GaAl3N4 (Cm), Si on N's site / ML-r2SCAN with HSE06 band edges (remark: further charges may be stable) / transition level above valence band (0/-1): 2.78 eV